KAsO3 (space group Pmmn), (101) surface by ML-r²SCAN+rVV10 → ionization energy 6.31 eV
(10-1)-oriented Cu(NpO3)2 surface (space group P2_1) by ML-r²SCAN+U+rVV10 → ionization energy 6.35 eV
La3YS4P13 (space group P-1), (001) surface by ML-r2SCAN → ionization energy 5.04 eV
(010)-oriented SrMg8Zn15S24 surface (space group P1) by ML-r²SCAN+rVV10 → ionization energy 6.26 eV
(11-20)-oriented Be2OS surface (space group R3m) by ML-r²SCAN+rVV10 → ionization energy 6.38 eV
(10-14)-oriented VFeBiO5 surface (space group R32) by ML-r²SCAN+U → ionization energy 5.30 eV
AgGa3As2S2 (space group P-4m2), (001) surface by ML-r²SCAN+rVV10 → ionization energy 5.40 eV
(110)-oriented Ga4SiC4 surface (space group I-42m) by ML-r2SCAN → ionization energy 4.82 eV
(100)-oriented As2O5 surface (space group Pnma) by ML-r2SCAN → ionization energy 9.35 eV
(10-17)-oriented K6CdP2Te surface (space group R-3m) by ML-r2SCAN → ionization energy 2.49 eV
(121)-oriented ThP2S6 surface (space group P4_2/m) by ML-r2SCAN → ionization energy 6.35 eV
(010)-oriented MgBeSnGeN4 surface (space group Pc) by ML-r2SCAN → ionization energy 5.19 eV
(11-24)-oriented Ge3Bi2Te6 surface (space group P3_112) by ML-r²SCAN+rVV10 → ionization energy 4.85 eV
(0001)-oriented HfW2O2Se4 surface (space group P-3m1) by ML-r²SCAN+rVV10 → ionization energy 5.43 eV
(001)-oriented Y2F2Cl surface (space group C2/m) by ML-r²SCAN+rVV10 → ionization energy 3.84 eV
(111)-oriented Mg2Ge surface (space group Fm-3m) by ML-r2SCAN → ionization energy 3.33 eV
Ba3Ga4O9 (space group P-1), (10-2) surface by ML-r2SCAN → ionization energy 4.89 eV
(11-3)-oriented Ag7Hg(PO4)(SO4)Se2 surface (space group P2_1) by ML-r2SCAN → ionization energy 5.94 eV
(11-22)-oriented CaTiRhO6 surface (space group P312) by ML-r2SCAN → ionization energy 6.54 eV
(010)-oriented H31C22N5O9 surface (space group Pnnm) by ML-r²SCAN+rVV10 → ionization energy 5.38 eV
(10-11)-oriented ZnMn(BO3)2 surface (space group R-3) by ML-r2SCAN → ionization energy 7.38 eV
(001)-oriented Rb2ScNpTe4 surface (space group P2/m) by ML-r²SCAN+rVV10 → ionization energy 1.48 eV
(001)-oriented CuPrS2 surface (space group P2_1/c) by ML-r²SCAN+rVV10 (remark: 4f levels left out) → ionization energy 5.22 eV
(011)-oriented TeI2F2 surface (space group Immm) by ML-r²SCAN+rVV10 → ionization energy 6.64 eV